Calculated results with some random noise added

1. polar orthorhombic HfO2, Sc substituting for Hf next to an extra, interstitial H atom: approximate HSE06 thermodynamic charge transition level (0/-2) from the valence band 4.22 eV